- Ba5P2O2 (space group Ima2): ML-HSE06 electronic permittivity 5.75